Machine-learning estimates for materials that may not exist:

With ML-r2SCAN, we obtain for largely disordered Cr3Hf on amorphous Al2O3 with 4.5 O/nm² between them (remark: a learned potential made the glass; this method failed a lab check) an effective work function of 3.74 eV.

Calculations on Ta3Tl on amorphous ZrO2 with ML-r2SCAN (remark: a learned potential made the glass; this method failed a lab check) yield an effective work function of 3.98 eV.

Calculations on crystalline W3Al on amorphous Al2O3 with 7 O/nm² between them with ML-r2SCAN (remark: a learned potential made the glass; this method failed a lab check) yield an effective work function of 4.55 eV.

With ML-r2SCAN, we obtain for W3Ca on amorphous HfSiO4 (remark: a learned potential made the glass; this method failed a lab check) an effective work function of 3.68 eV.

With ML-r2SCAN, we obtain for a W₃Y/a-ZrO₂ stack (remark: a learned potential made the glass; this method failed a lab check) an effective work function of 3.59 eV.

With ML-r2SCAN, we obtain for a crystalline TaRuC₂/a-ZrO₂ stack, with 4.5 interfacial O atoms per nm² (remark: a learned potential made the glass; this method failed a lab check) an effective work function of 4.01 eV.

With ML-r2SCAN, we obtain for Cd3Zn on amorphous SiO2 (remark: a learned potential made the glass; this method failed a lab check) an effective work function of 3.89 eV.

With ML-r2SCAN, we obtain for a crystalline CrNi/a-ZrO₂ stack, with 4.5 interfacial O atoms per nm² (remark: a learned potential made the glass; this method failed a lab check) an effective work function of 4.54 eV.

Calculations on a Rh₃V/a-SiO₂ stack with ML-r2SCAN (remark: a learned potential made the glass; this method failed a lab check) yield an effective work function of 4.47 eV.

With ML-r2SCAN, we obtain for an Au₃Hf/a-HfSiO₄ stack, with 4.5 interfacial O atoms per nm² (remark: a learned potential made the glass; this method failed a lab check) an effective work function of 4.95 eV.

Calculations on a Pd₃Ni/a-SiO₂ stack with ML-r2SCAN (remark: a learned potential made the glass; this method failed a lab check) yield an effective work function of 4.72 eV.

Calculations on crystalline Os3W on amorphous HfO2 with ML-r2SCAN (remark: a learned potential made the glass; this method failed a lab check) yield an effective work function of 4.44 eV.